Estimates, from a fitted model

# ML-estimated bandgap [electronvolts]
TlTaSe3: 0.43
CeV2BiSe8: 0.43
Fe2RuO4 (Fd-3m): 0.63
In0.02Ga0.98P: 2.3
Cd3P0.3As0.7Cl3: 2.5
KNbTe2O7: 3.7
Tb2TmFeS6: 0.9
SrHfTiO5: 3.4
Cd0.11SnZn0.89Cu2S4: 1.5
O10Rh3Tb4: 1.7
ZnH10C4S2: 4.4
Pr2ZrS5: 1.7
CsScS2: 3.2
Ga0.4As1.6Te0.015: 1.1
LaBiW2O9: 3.4
MoSO: 1.8
Fe1.8Al0.2GeO5: 2.5
Cs12Ni2Te3Cl28: 2.5
CdSbSe2I: 1.7
RbSb(ClO4)2: 5.4
LaRhBiI3O12: 2.2
Cd4Si0.9Sn0.1S6Ni0.005: 2.7
Pt0.02Rh0.98P4: 0.43
YAgS2: 2.6